Within ML-HSE06, Ba2 Hf1 Mn1 O6 (Fm3̄m, no. 225) is found to have an electronic permittivity of 5.3.

Within ML-RPBE, the (0001) surface of Ta8CdCo4W10 (R-3m) is found to have an adsorption energy of N by RPBE of -1.4 eV.

GaSiSe3 (R-3) was studied in ML-GW (G₀W₀@r2SCAN), where its estimated band gap equals 1.9 eV.

Within ML-RPBE, the (01-15) surface of Th2Al7Fe17Ge7W7 (R3m) is found to have an adsorption energy of H by RPBE of -0.8 eV.

Within ML-r2SCAN and HSE06, Ba1 Be1 Ca1 N2 (P2/m, no. 10) is found to have a static dielectric constant of 16.

Within an ML model of a learned potential, amorphous Mg55La33Si12 oxide is found to have a density of 4.4 g/cm³.

Cd2 Gd1 O6 W1 (C2/m, no. 12) was studied in ML-HSE06, where its estimated band gap equals 1.3 eV.

1L-HfS₂ supported on NiTe₂ was studied in ML-r2SCAN+rVV10, where its unrelaxed work of separation equals 0.3 J/m².

Within ML-r²SCAN, Bi1 Sb2 Se2 (C2/m, no. 12) (remark: without LO-TO splitting) is found to have a highest zone-center phonon of 197 cm⁻¹.

The (111) face of Cl6 Fr2 Sn1 (Fm3̄m, no. 225) was studied in an ML model of the study of adsorption in HSE06 (starting from r2SCAN's structures), where its adsorption energy of S by HSE06 equals 1.5 eV.

Within ML-r2SCAN+rVV10, a film of Mo(110) on NbB(111) (remark: this method failed a lab check) is found to have a work of separation of 5.0 J/m².

Cs4 Eu2 F14 Os1 (P1̄, no. 2) was studied in ML-r²SCAN, where its formation energy equals -3.2 eV per atom.

Within ML-r²SCAN, amorphous Se93B7 oxynitride with 25% N (remark: a learned potential made the glass) is found to have a static dielectric constant of 10.

Within ML-r2SCAN+rVV10, a film of Pd(111) on Ti-ended Ti₂SnC(0001) (remark: this method failed a lab check) is found to have a work of separation of 5.6 J/m².

Within ML-r2SCAN+rVV10, the (10-1) surface of Mg3Pd4Sb (Pm) is found to have a work function of 4.2 eV.

CsSmZnTe3 (Cmcm) was studied in ML-HSE06, where its formation energy equals -1.3 eV per atom.